Approximate values from a learned model for real and hypothetical materials (not calculations):

ML-r²SCAN+rVV10 run on Hg7Zn8MnSe8S8 in R3m finished: formation energy = -0.57 eV per atom
ML-r²SCAN+U run on BaTi5SiO12 in P4/mnc finished: formation energy = -3.26 eV per atom